Properties predicted by machine learning for known or invented materials:

ML-r2SCAN meta-GGA run on Ca2RhSi2 (space group C2/m) finished: ΔE_f = -0.75 eV per atom